# Surrogate-model predictions for possibly hypothetical materials (not simulated directly)

Si3S4 [Pbam], (031) surface / ML-r2SCAN meta-GGA / ionisation energy: 5.68 eV
CeTh7O16 [Fm-3m], (100) surface / ML-r2SCAN meta-GGA / ionisation energy: 5.35 eV
La2Pt2O7 [Fd-3m], (100) surface / ML-r2SCAN meta-GGA / ionisation energy: 3.00 eV
tetragonal B2SbAs(0 0 1) surface [P-4m2] / ML-r2SCAN+rVV10 / ionisation energy: 4.97 eV
tetragonal Na3PaO4(1 0 0) surface [I4/mmm] / ML-r2SCAN meta-GGA / ionisation energy: 4.15 eV
monoclinic K6Sn2O7(1 0 0) surface [P21/c] / ML-r2SCAN meta-GGA / ionisation energy: 3.89 eV
monoclinic RbY2O4I(1 0 -1) surface [C2/m] / ML-r2SCAN meta-GGA / ionisation energy: 4.92 eV
rhombohedral SrMg(CO3)2(01-18) surface [R-3c] / ML-r2SCAN meta-GGA / ionisation energy: 6.21 eV